Machine-learning estimates, not calculations

Within ML-predicted hybrid DFT (HSE06), the vacancy-lithium pair (V_{N}–Li_{i}) in wurtzite gallium mononitride in P63mc, no. 186 is found to have a complex binding energy ((V_{N}-Li_{i})^0 from V_{N}^- + Li_{i}^+, positive if bound) of 1.29 eV.
Within ML-estimated hybrid DFT (HSE06), the calcium-niobium pair (CaAl–NbAl) in α-aluminum(III) oxide in R-3c, no. 167 is found to have a complex binding energy (E_F = E_v + E_g/2, positive if bound) of 0.84 eV.
Within ML-estimated hybrid DFT (HSE06), Hf on La's site next to interstitial Ni in hexagonal La2O3 in P-3m1 is found to have a complex binding energy (neutral defects, positive if bound) of 0.6 eV.
Within ML-estimated hybrid DFT (HSE06), the indium-nickel pair (In_{i}–Ni_{i}) in CuAu-type GaInAs2 (an ordered alloy) is found to have a complex binding energy ((In_{i}-Ni_{i})^+ from In_{i}^+ + Ni_{i}^0, positive if bound) of 0.35 eV.